compound	symmetry	system	theory	remark	result
U(As2S6)2	I4_1/a	(101) slab, from the bulk band edges	ML-hybrid DFT (HSE06)	-	VBM depth below vacuum 6.9 eV
LaGaO3/SrSnO3 interface, pseudomorphic on NdGaO3(001)	-	-	an ML model of a dielectric-dependent hybrid + spin-orbit coupling	this method failed a lab check	conduction band step from the first layer to the second layer -1.7 eV
Sc-Ti-Zn compound ScTi5Zn6	C2/m	-	ML-DFT (r2SCAN)	-	formation enthalpy -0.2 eV atom⁻¹
ReO3-type ScF3(110)/tetragonal Zn3P2(100) interface, fit 2	-	-	ML-r2SCAN+rVV10 with HSE06 band edges	-	valence band step from the substrate to the film -6.1 eV
Hg0.375Cd0.125Mg0.5Te/CdxMg1−xTe (x = 0.8125) interface, pseudomorphic on CdTe(001)	-	-	ML-HSE06 + spin-orbit coupling	this method failed a lab check	conduction band step from the first layer to the second layer 0.2 eV
selenious anhydride	P4_12_12	selenium-site fluorine	an ML model of the study of a defect (r2SCAN, against HSE06's band edges, with one trapped carrier's self-interaction removed)	further charges may be stable	ΔH_f of the defect at E_F = E_VBM + E_g/2 in its most favorable growth limit 1.9 eV
ThSI	Pmmn	(110) slab	ML-r2SCAN+rVV10	-	work function Φ 3.8 eV
AsLi3Cu	P2_1/m	-	ML-DFT (r2SCAN)	-	estimated bandgap 0.0 eV
a-La0.7Hf0.3O1.41P0.16/4H-SiC	-	-	ML-r2SCAN with hybrid band edges	a learned potential made the glass; this method failed a lab check	electron barrier height 0.5 eV
P-3m1 Ho2O2Se(01-11) on P-3m1 MgAl2C2(10-11)	-	-	ML-r2SCAN+rVV10 with HSE06 band edges	4f levels left out	valence band step from the substrate to the film -1.4 eV
CeYbSi2O7	R3m	-	ML-r2SCAN+U	-	ħω_p 0.3 eV
SrCo4O8 (strontium cobalt oxide)	C2/m	-	ML-r2SCAN+U	-	incompressibility 106 GPa